Neural-network predictions for possibly hypothetical materials

ML-r²SCAN+rVV10 with HSE06 band edges predicts that I-4 Ni3P(100) on P-3m1 CaZn2As2(10-11), fit 3 (remark: this method failed a lab check) has an electron barrier of 0.94 eV. ML-r²SCAN+rVV10 with HSE06 band edges predicts that a fcc Pt(111) contact to hexagonal SrIn2P2(0001) (remark: this method failed a lab check) has an electron barrier of 0.99 eV. ML-r²SCAN+rVV10 with HSE06 band edges gives P6/mmm HfB2(11-20) on P-6m2 InSe(0001) (remark: this method failed a lab check) an electron barrier of 0.23 eV. ML-r²SCAN+rVV10 with HSE06 band edges predicts that Fm-3m YB12(110) on P-43m Cu3TaSe4(110) (remark: this method failed a lab check) has an electron barrier of 1.14 eV. ML-r²SCAN+rVV10 with HSE06 band edges predicts that a cubic Ir(110) contact to orthorhombic AlGaN2(010) [wurtzite (10-10)], fit 2 (remark: this method failed a lab check) has an electron barrier of 2.32 eV. ML-r²SCAN+rVV10 with HSE06 band edges predicts that a cubic LaMg(110) contact to rhombohedral MgAl2Se4(0001) (remark: this method failed a lab check) has an electron barrier of 0.06 eV. ML-r²SCAN+rVV10 with HSE06 band edges predicts that a bcc Nb(110) contact to cubic In2O3(100), fit 2 (remark: this method failed a lab check) has an electron barrier of -0.52 eV. ML-r²SCAN+rVV10 with HSE06 band edges predicts that a tetragonal Cr5B3(112) contact to hexagonal perovskite Ba5Ta4O15(0001) (remark: this method failed a lab check) has an electron barrier of 0.38 eV. ML-r²SCAN+rVV10 with HSE06 band edges predicts that a tetragonal YSi2(103) contact to olivine-type BeAl2O4(101) (remark: this method failed a lab check) has an electron barrier of 3.75 eV. ML-r²SCAN+rVV10 with HSE06 band edges predicts that a tetragonal WSi2(101) contact to cuprite Cu2O(110) (remark: this method failed a lab check) has an electron barrier of 0.88 eV. ML-r²SCAN+rVV10 with HSE06 band edges predicts that a cubic ScAs(100) contact to pyrite-type RuSe2(100) (remark: this method failed a lab check) has an electron barrier of -0.02 eV. ML-r²SCAN+rVV10 with HSE06 band edges gives a L21 Co2FeAl(110) contact to cubic CaO(100) (remark: this method failed a lab check) an electron barrier of 2.46 eV.